Machine-learning estimates, not calculations

At the estimated r²SCAN+rVV10 level, a film of PrPt2(110) on Sc2Se3(001) (remark: this method failed a lab check: work of separation) shows a W_sep of 1.62 J/m². At the estimated r²SCAN+rVV10 level, a film of SrNbO3(100) on TiAl(001) shows a W_sep of 2.82 J/m². At the estimated r²SCAN+rVV10 level, a film of Li2S(110) on Ba2SnO4(001) shows a W_sep of 0.65 J/m². At the estimated r²SCAN+rVV10 level, a film of Na(110) on MoB2(10-11) shows a W_sep of 1.79 J/m². At the estimated r²SCAN+rVV10 level, a film of MnAs(10-10) on Pb(111) shows a W_sep of 0.89 J/m². According to estimated r²SCAN+rVV10, P-31c Ti3O(0001) on P63/mmc Ti3Al(0001) has a W_sep of 4.7 J/m². At the estimated r²SCAN+rVV10 level, a film of Pt2Si(101) on ZrMo2(110) shows a W_sep of 4.22 J/m². According to estimated r²SCAN+rVV10, a film of CoAl(110) on rhombohedral InSe(0001) (remark: this method failed a lab check: work of separation) has a W_sep of 0.8 J/m². At the estimated r²SCAN+rVV10 level, a film of Ta2Ni(101) on RuO2(110) shows a W_sep of 4.95 J/m². According to estimated r²SCAN+rVV10, a film of FeCo(110) on hexagonal YSi2(10-10) has a W_sep of 3.26 J/m². At the estimated r²SCAN+rVV10 level, a film of TiTc(111) on hexagonal BN(0001) (remark: this method failed a lab check: work of separation) shows a W_sep of 0.85 J/m². According to estimated r²SCAN+rVV10, a film of Cu2GeS3(010) on LiB3O5(100) has a W_sep of 0.76 J/m². At the estimated r²SCAN+rVV10 level, a film of SrSn2As2(0001) on CaCrO4(101) (remark: this method failed a lab check: work of separation) shows a W_sep of 0.33 J/m². According to estimated r²SCAN+rVV10, a film of Rh(111) on TiSi2(010) [Fddd] has a W_sep of 4.6 J/m². At the estimated r²SCAN+rVV10 level, a film of V6C5(0001) on Pm(0001) shows a W_sep of 3.95 J/m². According to estimated r²SCAN+rVV10, a film of HoTl(110) on Lu2O3(110) (remark: this method failed a lab check: work of separation) has a W_sep of 2 J/m². At the estimated r²SCAN+rVV10 level, a film of TbTe(100) on TiW(110) [bcc (110)] shows a W_sep of 2 J/m². At the estimated r²SCAN+rVV10 level, a film of LaTe(100) on FePt(101) shows a W_sep of 2 J/m². At the estimated r²SCAN+rVV10 level, a film of NiSb2(101) on LaRh(001) shows a W_sep of 2.09 J/m². At the estimated r²SCAN+rVV10 level, a film of PtSi(101) on CuGaO2(01-12) (remark: this method failed a lab check: work of separation) shows a W_sep of 1.18 J/m². According to estimated r²SCAN+rVV10, a film of Cu2GeTe3(010) on TaGe2(0001) has a W_sep of 1.3 J/m². At the estimated r²SCAN+rVV10 level, Fm-3m Pt(111) on R32 Ni3S2(10-11) shows a W_sep of 2.43 J/m². According to estimated r²SCAN+rVV10, Fd-3m La2Hf2O7(110) on Pnma YFeO3(001) has a W_sep of 1.28 J/m². According to estimated r²SCAN+rVV10, P6/mmm NbB2(10-11) on Pnnm CaCl2(010) (remark: this method failed a lab check: work of separation) has a W_sep of 0.64 J/m².